Learned estimates of DFT results for known or invented materials (not first-principles results):

Hydrogen at an interstitial site in trigonal Ba$_{5}$Pd$_{2}$O$_{9}$ [P321, No. 150] was studied in ML-DD-RSH-CAM (remark: further charges may be stable), where its (0/-) defect level below the bottom of the conduction band equals 1.3 eV.

An antimony substitutional on oxygen in triclinic Pr$_{5}$Si$_{2}$O$_{8}$(SeO$_{3}$)$_{3}$F [P-1, No. 2] was studied in ML-r2SCAN with HSE06 band edges (remark: further charges may be stable; 4f levels left out), where its (0/-) defect level below the bottom of the conduction band equals 2.5 eV.

A lithium substitutional on zinc in rhombohedral YZnPO [R-3m, No. 166] was studied in ML-r2SCAN with HSE06 band edges (remark: further charges may be stable), where its (0/-) defect level below the bottom of the conduction band equals 2.0 eV.

A zirconium substitutional on indium in trigonal La$_{2}$In$_{4}$S$_{9}$ [P-3c1, No. 165] was studied in ML-HSE06 hybrid DFT (remark: further charges may be stable), where its (0/-) defect level below the bottom of the conduction band equals 0.1 eV.